Learned estimates of DFT results for known or invented materials (not first-principles results)

Within ML-r²SCAN, Be2HfAs2Se [I-4m2] (temperature: 300) is found to have a κ_L (avg., isotopically pure, 300 K, r2SCAN-BTE) of 27.2 W/(m·K).

Within ML-r²SCAN, Cr3Ta/amorphous HfO2 (remark: a learned potential made the glass) is found to have a work of adhesion W_ad for rigid separation of 3.19 J/m^2.

RhBiO3 [Cmcm, no. 63] was studied in ML-HSE06, where its estimated energy band gap equals 1.86 eV.

Hf8O13Se3 [P1, no. 1] was studied in ML-r²SCAN and HSE06, where its optical dielectric constant equals 5.33.

Within ML-r²SCAN+rVV10 with HSE06 band edges, Pnma PtSi(100) on P63/mmc CuScO2(10-10) (remark: this method failed a lab check) is found to have a φ_Bn of 1.77 eV.

Within ML-r²SCAN, FeRb8TeO13 [Cmmm, no. 65] is found to have a formation energy per atom of -1.36 eV per atom.

Within ML-r²SCAN, the (110) face of Cd2HgCaO4 [I-42m, no. 121] is found to have a valence band maximum below the vacuum level of 5.45 eV.

Au6In2AlMg3 [Cm, no. 8] was studied in ML-r²SCAN, where its plasma energy equals 6.38 eV.

amorphous Mg0.4Al0.37Ge0.23O1.42 was studied in ML-r²SCAN (remark: a learned potential made the glass), where its ε(0) equals 9.2.

Within ML-r²SCAN, AgH17C9N6O14 [P21/c] is found to have a high-frequency dielectric constant ε_∞ (r2SCAN) of 2.72.

amorphous SiO2/HfO2 with a mixed-oxide dipole layer (50% Na, 50% Ta) was studied in ML-r²SCAN (remark: a learned potential made the glass; this method failed a lab check; the HfO2 is largely crystalline), where its ΔV_th equals -0.982 V.

Within ML-r²SCAN and r²SCAN+rVV10, La5InS8 [R3m] is found to have an optical dielectric constant of 6.93.

amorphous aluminum boron silicon oxynitride (B/(Al+B+Si) = 0.45, Si/(Al+B+Si) = 0.03, N/(N+O) = 0.18) was studied in ML-r²SCAN+rVV10 (remark: a learned potential made the glass), where its elastic modulus (E) equals 116 GPa.

Within ML-r²SCAN, CsZn(HPO4)(H2PO4)·H2O [P-1, no. 2] is found to have an incompressibility of 23.5 GPa.

AgBr [Cmcm, no. 63] was studied in ML-r²SCAN+rVV10, where its m_e* equals 0.235 m₀.

Within ML-r²SCAN+rVV10, a two-layer TaCaCl3 slab (remark: this method failed a lab check) is found to have a work of separation of 0.222 J/m^2.